Neural-network predictions for known or invented materials.

| compound | method | remark | n-type Schottky barrier [eV] |
|---|---|---|---|
| cubic NdB6 (111) contact on cubic GaP (110) | ML-r2SCAN+rVV10 with HSE06 band edges | this method failed a lab check; 4f levels left out | 1.15 |
| Pm-3m ScAl3(111) on Pnma BaSi2O5(100) | ML-r2SCAN+rVV10 with HSE06 band edges | this method failed a lab check | 2.54 |
| cubic Nb3Pt (100) contact on rhombohedral TlSbTe2 (01-12), fit 2 | ML-r2SCAN+rVV10 with HSE06 band edges | this method failed a lab check | 0.16 |
| bcc Li (100) contact on cubic BaF2 (110) | ML-r2SCAN+rVV10 with HSE06 band edges | this method failed a lab check | 1.20 |
| hexagonal Ti2AlC (0001) contact on tetragonal ZnSiAs2 (101) | ML-r2SCAN+rVV10 with HSE06 band edges | this method failed a lab check | 1.11 |
| cubic LuRh2 (110) contact on orthorhombic YAlO3 (001) | ML-r2SCAN+rVV10 with HSE06 band edges | this method failed a lab check | 3.46 |
| tetragonal Nb5Se4 (100) contact on cubic Ca3BiN (110) | ML-r2SCAN+rVV10 with HSE06 band edges | this method failed a lab check | 1.02 |
| Pm-3m ErMg(111) on R-3m Ge4As2Te7(0001) | ML-r2SCAN+rVV10 with HSE06 band edges | this method failed a lab check; 4f levels left out | 0.08 |
| cubic NbN (100) contact on SO2 (101) [P41212] | ML-r2SCAN+rVV10 with HSE06 band edges | this method failed a lab check | 1.68 |
| orthorhombic Mo2C (010) contact on trigonal CaZn2As2 (0001) | ML-r2SCAN+rVV10 with HSE06 band edges | this method failed a lab check | 0.64 |
| orthorhombic NiSi (111) contact on half-Heusler ZrCoBi (110) | ML-r2SCAN+rVV10 with HSE06 band edges | this method failed a lab check | 0.51 |
| B2 YAg (111) contact on orthorhombic GdAlO3 (100), fit 3 | ML-r2SCAN+rVV10 with HSE06 band edges | this method failed a lab check; 4f levels left out | 2.17 |
| AlB2-type ThNi2 (10-10) contact on rhombohedral CaPdF6 (01-12) | ML-r2SCAN+rVV10 with HSE06 band edges | this method failed a lab check | 0.96 |
| R-3m Pt2Te3(0001) on Pnma BaSi2O5(100) | ML-r2SCAN+rVV10 with HSE06 band edges | this method failed a lab check | 4.82 |
| tetragonal TiSb2 (101) contact on rhombohedral GaBO3 (10-11) | ML-r2SCAN+rVV10 with HSE06 band edges | this method failed a lab check | 1.81 |
| B2 VTc (100) contact on monoclinic Al2O3 (100) | ML-r2SCAN+rVV10 with HSE06 band edges | this method failed a lab check | 1.61 |
| cubic MgAg (100) contact on defect chalcopyrite ZnAl2Te4 (100), fit 2 | ML-r2SCAN+rVV10 with HSE06 band edges | this method failed a lab check | 1.23 |
| α-Al (111) contact on tetragonal CuAlSe2 (103) | ML-r2SCAN+rVV10 with HSE06 band edges | this method failed a lab check | 1.17 |
| cubic NiAl (111) contact on scheelite CaWO4 (001), fit 2 | ML-r2SCAN+rVV10 with HSE06 band edges | this method failed a lab check | 0.64 |
| I4/m Ti5Te4(100) on Fddd RuGa2(001), fit 2 | ML-r2SCAN+rVV10 with HSE06 band edges | this method failed a lab check | 0.82 |
| TaN (10-10) [P-62m] contact on tetragonal Y2Ge2O7 (001), fit 2 | ML-r2SCAN+rVV10 with HSE06 band edges | this method failed a lab check | 1.04 |
| hexagonal VB2 (10-11) contact on monoclinic AlGa3N4 (010) [wurtzite (11-20)] | ML-r2SCAN+rVV10 with HSE06 band edges | this method failed a lab check | 1.24 |
| hexagonal MnSb (10-10) contact on orthorhombic BaSiO3 (001) | ML-r2SCAN+rVV10 with HSE06 band edges | this method failed a lab check | 2.76 |
| cubic Ca (110) contact on orthorhombic Pb3O4 (110) | ML-r2SCAN+rVV10 with HSE06 band edges | this method failed a lab check | -0.12 |
| monoclinic TaSb2 (001) contact on rhombohedral B6As (01-12) | ML-r2SCAN+rVV10 with HSE06 band edges | this method failed a lab check | 1.36 |
| orthorhombic Fe3C (010) contact on cubic RuS2 (100) | ML-r2SCAN+rVV10 with HSE06 band edges | this method failed a lab check | 0.14 |
| hexagonal NbN (10-10) contact on cubic NaCl (100) | ML-r2SCAN+rVV10 with HSE06 band edges | this method failed a lab check | 4.56 |
| rhombohedral Ni3S2 (10-11) contact on hexagonal GaN (10-10) | ML-r2SCAN+rVV10 with HSE06 band edges | this method failed a lab check | 1.36 |
| rutile IrO2 (101) contact on cubic RbF (100), fit 2 | ML-r2SCAN+rVV10 with HSE06 band edges | this method failed a lab check | 2.78 |
| α-V3S (110) contact on anti-bixbyite Mg3P2 (110), fit 2 | ML-r2SCAN+rVV10 with HSE06 band edges | this method failed a lab check | 0.32 |
| cubic NbN (100) contact on perovskite CaSnO3 (010) | ML-r2SCAN+rVV10 with HSE06 band edges | this method failed a lab check | 0.31 |
| hexagonal Cd (0001) contact on monoclinic BaBiO3 (001) | ML-r2SCAN+rVV10 with HSE06 band edges | this method failed a lab check | -0.03 |